crystal; method; remark; static relative permittivity εr
amorphous Ag17Ta53Se30; ML-r²SCAN; a learned potential made the glass; 19.6
amorphous aluminum lanthanum yttrium hafnium oxide (Al0.38La0.36Y0.14Hf0.12O1.56); ML-r²SCAN; a learned potential made the glass; 17.6
amorphous indium silicon tungsten oxide (In0.64Si0.26W0.1O1.78); ML-r²SCAN; a learned potential made the glass; 12.5
amorphous lanthanum tantalum niobium oxide (La0.44Ta0.37Nb0.19O2.06); ML-r²SCAN; a learned potential made the glass; 21.1
a-S-Ta-Pb (34 at.% Ta and 22 at.% Pb, balance S); ML-r²SCAN; a learned potential made the glass; 22.4
a-IGTO (Sn:Ga:In = 53:34:13); ML-r²SCAN; a learned potential made the glass; 14.0
amorphous zirconium tantalum hafnium oxide (Zr0.37Ta0.34Hf0.29O2.17); ML-r²SCAN; a learned potential made the glass; 20.6
amorphous Te52Zn28Ga20 oxide; ML-r²SCAN; a learned potential made the glass; 15.5
amorphous indium tin germanium oxide (In0.49Sn0.4Ge0.11O1.755); ML-r²SCAN; a learned potential made the glass; 14.9
Mg-C metallic glass (28 at.% C, balance Mg, 2.376 g/cm3); ML-r²SCAN; a learned potential made the glass; 14.4
a-Se-Si-Ga-Ge (21 at.% Si, 12 at.% Ga and 9 at.% Ge, balance Se); ML-r²SCAN; a learned potential made the glass; 9.9
a-Ge-Se-S (45 at.% Se and 10 at.% S, balance Ge); ML-r²SCAN; a learned potential made the glass; 16.8
amorphous Hf34Si28Al24Zr14 oxide; ML-r²SCAN; a learned potential made the glass; 11.6
a-Se-As-Ge (18 at.% As and 18 at.% Ge, balance Se); ML-r²SCAN; a learned potential made the glass; 8.9
a-Hf24.1Al8.5P6.2O30.6N30.6; ML-r²SCAN; a learned potential made the glass; 18.1
amorphous silicon barium phosphorus germanium oxide (Si0.54Ba0.21P0.18Ge0.07O1.88); ML-r²SCAN; a learned potential made the glass; 6.50
a-Pb-Si-Ti-O (cation ratio Pb:Si:Ti = 86:8:6); ML-r²SCAN; a learned potential made the glass; 19.2
a-Y21.5B19.8O52.3N6.5; ML-r²SCAN; a learned potential made the glass; 12.6
amorphous Ga31Ge20Se49; ML-r²SCAN; a learned potential made the glass; 15.3
amorphous Nb95Hf5 oxide; ML-r²SCAN; a learned potential made the glass; 23.9
amorphous Ge36S52Te12; ML-r²SCAN; a learned potential made the glass; 9.6
a-Zr23.6Y17.8O28.1N30.5; ML-r²SCAN; a learned potential made the glass; 25.1
a-Si26.6Hf9.9Zr3.2O22.3N38; ML-r²SCAN; a learned potential made the glass; 12.0
a-Si-P-Ca-O (cation ratio Si:P:Ca = 81:13:6); ML-r²SCAN; a learned potential made the glass; 4.37